Estimated by a model fitted to DFT

compound	theory	remark	work of separation [J m⁻²]
LaRh₂(111) [Fd3̄m] deposited on tin disulfide (0001) [P3̄m1]	estimated r²SCAN+rVV10	this method failed a lab check: work of separation	1.89
tungsten(110) [Im3̄m] deposited on barium tungstate (001) [I4₁/a]	estimated r²SCAN+rVV10	this method failed a lab check: work of separation	1.25
cobalt distannide (101) [I4/mcm] deposited on lithium hexafluorozirconate (202̄1) [P3̄1m]	estimated r²SCAN+rVV10	this method failed a lab check: work of separation	0.18
IrGe(011) [Pnma] deposited on lithium fluoride (100) [Fm3̄m]	estimated r²SCAN+rVV10	this method failed a lab check: work of separation	0.39
P63/mmc Be(0001) on R-3m Bi(0001)	estimated r²SCAN+rVV10	-	0.74
P6/mmm YGa2(0001) on Pm-3n Nb3Te(111)	estimated r²SCAN+rVV10	-	3.54
LaGa₂(101̄1) [P6/mmm] deposited on ruthenium monosilicide (110) [P2₁3]	estimated r²SCAN+rVV10	this method failed a lab check: work of separation	2.7
magnesium(0001)/S-terminated Ti₂SC(0001)	estimated r²SCAN+rVV10	this method has passed no lab check, and failed one on pairs that react	1.86